| compound | theory | remark | zero-frequency dielectric constant |
|---|---|---|---|
| glassy La0.9Si0.1O1.246N0.203 | ML-r²SCAN | a learned potential made the glass | 26.2 |
| amorphous Zr47Ti41Ta12 oxide | ML-r²SCAN | a learned potential made the glass | 25.3 |
| glassy In58Se42 | ML-r²SCAN | a learned potential made the glass | 27.6 |
| glassy (ZnO)0.629(WO3)0.247(In2O3)0.073(Al2O3)0.051 | ML-r²SCAN | a learned potential made the glass | 13.4 |
| glassy (Al2O3)0.307(SiO2)0.484(ZnO)0.209 | ML-r²SCAN | a learned potential made the glass | 6.97 |
| glassy (HfO2)0.59(SiO2)0.36(ZrO2)0.05 | ML-r²SCAN | a learned potential made the glass | 12.0 |
| glassy (ZnO)0.734(In2O3)0.085(WO3)0.136(La2O3)0.045 | ML-r²SCAN | a learned potential made the glass | 16.3 |
| amorphous Al60Si26B14 oxynitride with 64% N | ML-r²SCAN | a learned potential made the glass | 8.8 |
| amorphous Ge45S36Te19 | ML-r²SCAN | a learned potential made the glass | 18.6 |
| amorphous Ti50Ga32Si18 oxide | ML-r²SCAN | a learned potential made the glass | 15.0 |
| amorphous P15Ta11Te74 | ML-r²SCAN | a learned potential made the glass | 30.9 |
| glassy Bi51Se49 | ML-r²SCAN | a learned potential made the glass | 32.3 |